# Output of a DFT surrogate for known or invented materials

Calculations on RuAl(110) on Na2O(111) (antifluorite structure) with ML-r2SCAN+rVV10 (remark: this method failed a lab check) yield a work of separation of 0.61 J/m². With ML-r2SCAN+rVV10, we obtain for Al2O3(100) (β-gallia structure) with a Rh(111) overlayer (remark: this method failed a lab check) a work of separation of 0.78 J/m². Calculations on YVO4(100) (zircon structure) with a NiAl(110) overlayer with ML-r2SCAN+rVV10 (remark: this method failed a lab check) yield a work of separation of 0.75 J/m². With ML-r2SCAN+rVV10, we obtain for YTaO4(−111) (M′-fergusonite structure) with a Mg(0001) overlayer (remark: this method failed a lab check) a work of separation of 0.72 J/m². Calculations on Sr(111) on CaZrO3(001) (orthorhombic perovskite structure) with ML-r2SCAN+rVV10 (remark: this method failed a lab check) yield a work of separation of 0.93 J/m². With ML-r2SCAN+rVV10, we obtain for LaOCl(001) (matlockite structure) with a Pb(111) overlayer (remark: this method failed a lab check) a work of separation of 0.26 J/m². Calculations on NaF(110) (rock salt structure) with a CoAl(110) overlayer with ML-r2SCAN+rVV10 (remark: this method failed a lab check) yield a work of separation of 0.63 J/m². With ML-r2SCAN+rVV10, we obtain for N-terminated Ta2N(−12−11) (ε-Fe2N structure) with a Bi(0001) overlayer (remark: this method failed a lab check) a work of separation of 1.25 J/m². With ML-r2SCAN+rVV10, we obtain for Rh(111) on WSi2(001) (molybdenum disilicide structure) (remark: this method failed a lab check) a work of separation of 5.10 J/m². With ML-r2SCAN+rVV10, we obtain for Ru(0001) on Ta2O5(100) (B-type pentoxide structure) (remark: this method failed a lab check) a work of separation of 1.43 J/m². With ML-r2SCAN+rVV10, we obtain for Cu(111) on TiB(101) (FeB structure) (remark: this method failed a lab check) a work of separation of 3.45 J/m². Calculations on Sn-terminated Zr2SnC(0001) (211 MAX structure) with a Ce(001) overlayer with ML-r2SCAN+rVV10 (remark: this method failed a lab check) yield a work of separation of 2.69 J/m². Calculations on NaTaO3(001) (orthorhombic perovskite structure) with a TiAl(101) overlayer with ML-r2SCAN+rVV10 (remark: this method failed a lab check) yield a work of separation of 1.79 J/m². With ML-r2SCAN+rVV10, we obtain for Al-terminated Nb2AlC(0001) (211 MAX structure) with an Au(111) overlayer (remark: this method failed a lab check) a work of separation of 3.28 J/m². With ML-r2SCAN+rVV10, we obtain for In(101) on Pd-ended PdCoO2(0001) (delafossite structure) (remark: this method failed a lab check) a work of separation of 3.70 J/m². Calculations on Ta2Si(101) (CuAl2 structure) with a Ni(001) overlayer with ML-r2SCAN+rVV10 (remark: this method failed a lab check) yield a work of separation of 4.92 J/m².